Source of all values: a machine-learned model estimating the named method's output, not calculations or measurements. Some random noise has been added.

The binding energy (energy released when two neutral defects form a neutral pair) that ML-HSE06 assigns to Se at a site normally held by As with one vanadium atom in an interstitial position as its nearest neighbour in InGaAs2 (P-4m2) is 0.4 eV.
In the case of Br substituting for F and F at an interstitial site in adjacent positions in the fluorite CaF2 lattice, the pair stabilization energy (energy saved by combining two neutral defects into a neutral complex) from ML-HSE06 is 0.11 eV.
For the first-neighbour pair formed by interstitial C and an extra Mo atom between lattice sites in bixbyite Y2O3 (remark: all defects neutral), the binding energy at the ML-HSE06 level of theory is about 4.31 eV.
What does ML-HSE06 give for the pair dissociation energy (energy needed to split the neutral pair into isolated neutral defects) of As occupying one F site adjacent to one Li atom in an interstitial position in fluorite CaF2? about 4.41 eV.
Q: What is the ML-HSE06 pair dissociation energy (energy needed to split the neutral pair into isolated neutral defects) for a single Ta interstitial with one Te atom in place of a host F atom as its nearest neighbour in fluorite CaF2? A: 5.4 eV.
For the defect binding energy (pair and separate parts all uncharged, positive means bound) for one H atom in place of a host S atom immediately neighbouring the W_i defect in bulk 2H-WS2, the ML-HSE06 value is about 2.14 eV.
With ML-HSE06, the neutral binding energy (referenced to the two isolated neutral defects, positive if pairing is favoured) for the vanadium interstitial and a single Ru atom replacing B in adjacent positions in the bulk hexagonal BN lattice is 2.5 eV.
We consider an interstitial H atom adjacent to substitutional P on the La site in La2O3 (P-3m1), for which the ML-HSE06 defect-pair binding energy (all species neutral, positive for attraction) is about 1.0 eV.
For a system consisting of the nearest-neighbour configuration of Sb at a site normally held by F and the C-on-F substitution in CaF2 (Fm-3m), the ML-HSE06 neutral-pair binding energy (positive when the pair is more stable than its separate neutral parts) is 3.6 eV.
Evaluating the pair binding strength (energy by which the neutral pair lies below its separate neutral constituents) for the C_Se substitutional defect immediately neighbouring a single Si atom replacing Se in monolayer WSe2 with ML-HSE06 gives 1.51 eV.
Question: For fluorite CeO2 in which the O vacancy has captured an extra Ru atom between lattice sites, what is the pair binding strength (energy by which the neutral pair lies below its separate neutral constituents) in ML-HSE06? Answer: 1.3 eV.
If ML-HSE06 is used for the Ni interstitial directly beside substitutional Ca on the C site in diamond, the resulting neutral binding energy (referenced to the two isolated neutral defects, positive if pairing is favoured) is about 6.9 eV.
Turning to an interstitial Li atom as a nearest neighbour of Ta at an interstitial site in fluorite CeO2 (remark: all defects neutral), the ML-HSE06 binding energy amounts to 1.0 eV.
Using ML-HSE06, we find that the binding energy for a defect pair in bixbyite Sc2O3 with the Ta_i defect next to Br on the O sublattice (remark: all defects neutral) is -1.1 eV.
The defect-pair binding energy for one Al atom in an interstitial position and one Sc atom in place of a host Si atom side by side in SiC (F-43m) (remark: all defects neutral), according to ML-HSE06, is 3.17 eV.
For a system consisting of SrTiO3 (I4/mcm) in which an empty Ti lattice site has captured the Li interstitial, the ML-HSE06 binding energy (cost of moving the two defects far apart, all species neutral) is about 5.6 eV.
